Rough figures, taken from calculations and perturbed at random

crystal & symmetry & system & method & remark & result \\
\hline
TiO2 & I41/amd & Ga migration by the vacancy mechanism, anatase, on Ti's site, paired with a vacancy of Ti, charge -5 & approximate HSE & The guest and the vacancy have formal charges of one sign, so they may repel, and be kept together only by the definition & migration barrier (along [0 1 0]) 2.54 eV \\
α-quartz germanium oxide & P3$_1$21, #152 & interstitial cobalt ($\mathrm{Co_{i}}$) diffusion, q = +2, unpaired electrons: 3 & approximate r²SCAN & - & migration barrier (along [0 0 1]) 0.28 eV \\
ordered ferroelectric Hf$_{0.5}$Zr$_{0.5}$O$_2$ & Pc, #7 & interstitial nitrogen ($\mathrm{N_{i}}$) diffusion, q = -3 & approximate r²SCAN & - & migration barrier (along [1 0 0]) 1.05 eV \\
rhombohedral lanthanum aluminum oxide & R-3c, #167 & oxygen-vacancy-assisted migration of oxygen-site nitrogen, q = +1 & approximate r²SCAN & - & migration barrier (in all three dimensions) 1.25 eV \\